Estimated by a model fitted to DFT

crystal & method & work of separation [J/m²] \\
\hline
I4/mcm W5Si3(101) on I4/mcm Mo2B(211) & estimated r2SCAN+rVV10 & 4.85 \\
cubic CoSi2(110)/hexagonal ZrB2(10-11) junction & estimated r2SCAN+rVV10 & 3.66 \\